Hf in the Pt matrix (T = 400 K) was studied in ML-r²SCAN, where its grain boundary segregation free energy equals -0.11 eV.

Fm-3m ThN(111) on Pca21 ZrO2(100) was studied in ML-r2SCAN+rVV10 with HSE06 band edges (remark: this method failed a lab check), where its Schottky barrier to the conduction band equals 0.93 eV.

Ir2PtGe7 [I4/mmm, no. 139] was studied in ML-r²SCAN, where its predicted electronic band gap equals 0.00 eV.

Within ML-r²SCAN, the Sc2Zr3O4(01-18) surface [R-3m, no. 166] is found to have a surface energy γ of 1.45 J m⁻².

Within ML-r2SCAN+rVV10 with HSE06 band edges, monolayer Sb2Te3 on Zr(0001) (remark: this method failed a lab check) is found to have a Schottky barrier to the conduction band of -0.14 eV.

La6CrPd7S5 [P-3m1, no. 164] was studied in ML-r²SCAN, where its predicted electronic band gap equals 0.00 eV.

Within ML-HSEsol, Sr5GeP2 [P21/c, no. 14] is found to have a static εr of 19.8.

A dilute B dopant in alpha-aluminium was studied in ML-r²SCAN, where its heat of solution ΔH_sol from the pure element equals 0.82 eV.

W3TeS5 [Cmc21, no. 36] was studied in ML-r2SCAN+rVV10, where its B0 equals 52 GPa.

Within ML-r2SCAN+rVV10, the CsGaTe2(22-1) surface [C2/c, no. 15] is found to have a surface energy γ of 0.24 J m⁻².

Within ML-r2SCAN+rVV10 with HSE06 band edges, the CdSe(11-20) (P63mc)/NaCl(100) (Fm-3m) interface is found to have a band offset VBM(CdSe) − VBM(NaCl) of 2.20 eV.

Within ML-r2SCAN+rVV10, the (001) surface of ZrWMoO7 [P1] is found to have a surface energy γ of 1.03 J m⁻².

Within ML-r2SCAN+rVV10, the YSiGe3(11-20) surface [P63/mmc, no. 194] is found to have a workfunction of 4.32 eV.

Within ML-r²SCAN, YFe(PO4)2 [I-4m2] is found to have an effective hole mass of 2.68 m₀.

Y2Ni3GeAs2O12 [Cm, no. 8] was studied in ML-r²SCAN, where its high-frequency relative permittivity equals 4.21.

Within ML-r²SCAN, C14H14S2 [P21, no. 4] is found to have a high-frequency relative permittivity of 3.12.